Estimated by a model fitted to DFT

| Crystal | Theory | Remark | Interface separation energy [J/m^2] |
|---|---|---|---|
| rock-salt TbAs (100) on top of tetragonal ZnP2 (001) | estimated r2SCAN+rVV10 | this method failed a lab check: work of separation | 0.76 |
| trigonal Te (10-10) on top of rhombohedral RbHoO2 (10-14) | estimated r2SCAN+rVV10 | - | 0.41 |
| P63/mmc Hf(10-11) on P63/mmc Dy(10-11) | estimated r2SCAN+rVV10 | - | 2.7 |
| P63/mmc Dy(10-10) on P4/mmm NbIr(110) | estimated r2SCAN+rVV10 | - | 3.58 |